{"formula": "Ba5ZnIn4O12(201) slab", "sg": "#65", "xc": "ML-r2SCAN", "VBM depth below vacuum [eV]": 4.21}
{"formula": "TlNb6S8", "sg": "#174", "xc": "ML-r2SCAN", "resistivity ρ at 300 K [μΩ·cm]": 205}